Rough figures, taken from calculations and perturbed at random.

The entry for bismuth occupying Ge or Si lattice sites at the interface of germanium on (001)-oriented silicon (1.69×10¹⁴ per cm²) records the approximate r2SCAN meta-GGA E(impurity in Ge) − E(impurity in Si) as 0.1 eV.
For the ΔE for solute transfer (bulk In0.5Ga0.5As → bulk In0.5Al0.5As) of the C-on-As substitutional defect at the interface of In0.5Al0.5As on (001)-oriented In0.5Ga0.5As (1.44×10¹⁴ per cm²), approximate r2SCAN meta-GGA yields about -0.17 eV.
For O as an interstitial at the interface of Ge on Si0.25Ge0.75(001) (1.59×10¹⁴ per cm²) (remark: the alloy is an ordered stand-in), we find the approximate r2SCAN meta-GGA partition energy ΔE (in Ge − in Si0.25Ge0.75) to be about 1.77 eV.
Estimated ΔE for solute transfer (bulk GaAs → bulk Al0.5Ga0.5As) for magnesium substituted for aluminum or gallium at the interface between Al0.5Ga0.5As and the GaAs(001) substrate (1.56×10¹⁴ per cm²) (approximate HSE06 hybrid DFT): -0.02 eV.
Modelling nitrogen substituted for arsenic or phosphorus at the interface between In0.5Al0.5As and the InP(001) substrate (1.43×10¹⁴ per cm²) with approximate HSE06 hybrid DFT, one finds that the ΔE for solute transfer (bulk InP → bulk In0.5Al0.5As) is -0.66 eV.
Based on approximate HSE06 hybrid DFT, the partition energy ΔE (in Ge − in Si0.25Ge0.75) for B in place of Ge or Si at the interface of Ge on Si0.25Ge0.75(001) (1.59×10¹⁴ per cm²) (remark: the alloy is an ordered stand-in) is estimated at -0.10 eV.
In the approximate HSE06 hybrid DFT description of Cl as an interstitial at the interface of Si0.75Ge0.25 on Si(001) (1.69×10¹⁴ per cm²) (remark: the alloy is an ordered stand-in), the relative solute energy in bulk Si0.75Ge0.25 (solute in bulk Si taken as zero) is -0.2 eV.
As for substitutional Ga on Ge or Si sites at the Ge/Si0.25Ge0.75(001) interface (1.59×10¹⁴ per cm²) (remark: the alloy is an ordered stand-in), the partition energy ΔE (in Ge − in Si0.25Ge0.75) with approximate r2SCAN meta-GGA comes out at 0.0 eV.
According to approximate r2SCAN meta-GGA, the relative solute energy in bulk Si0.5Ge0.5 (solute in bulk Si taken as zero) for interstitial fluorine at the interface of Si0.5Ge0.5 grown on (001)-oriented silicon (1.69×10¹⁴ per cm²) (remark: the alloy is an ordered stand-in) equals -0.14 eV.
In the approximate r2SCAN meta-GGA description of substitutional Pb on Ge or Si sites at the Si0.5Ge0.5/Ge(001) interface (1.55×10¹⁴ per cm²) (remark: the alloy is an ordered stand-in), the relative solute energy in bulk Si0.5Ge0.5 (solute in bulk Ge taken as zero) is about 0.08 eV.
For Fe in place of Ga or In at the interface of In0.25Ga0.75As on GaAs(001) (1.56×10¹⁴ per cm²), we find the approximate r2SCAN meta-GGA ΔE for solute transfer (bulk GaAs → bulk In0.25Ga0.75As) to be about -0.1 eV.
For reference, the approximate HSE06 hybrid DFT ΔE for solute transfer (bulk GaAs → bulk Al0.5Ga0.5As) for germanium substituted for aluminum or gallium at the interface between Al0.5Ga0.5As and the GaAs(001) substrate (1.56×10¹⁴ per cm²) is about -0.10 eV.
Question: For cadmium substituted for aluminum or gallium at the interface between Al0.25Ga0.75As and the GaAs(001) substrate (1.56×10¹⁴ per cm²), what is the ΔE for solute transfer (bulk GaAs → bulk Al0.25Ga0.75As) in approximate r2SCAN meta-GGA? Answer: about 0.07 eV.
The approximate r2SCAN meta-GGA prediction for the E(impurity in Ge) − E(impurity in Si) of boron occupying Ge or Si lattice sites at the interface of germanium on (111)-oriented silicon (1.95×10¹⁴ per cm²) is -0.65 eV.
Modelling interstitial Cu at the Ge/Si(001) interface (1.69×10¹⁴ per cm²) (remark: another sort of site lies lower) with approximate r2SCAN meta-GGA, one finds that the E(impurity in Ge) − E(impurity in Si) is 0.60 eV.
The approximate r2SCAN meta-GGA number for the relative solute energy in bulk Si0.5Ge0.5 (solute in bulk Si taken as zero) of Al replacing Ge or Si at the interface between Si0.5Ge0.5 and the Si(001) substrate (1.69×10¹⁴ per cm²) (remark: the alloy is an ordered stand-in) is -0.4 eV.
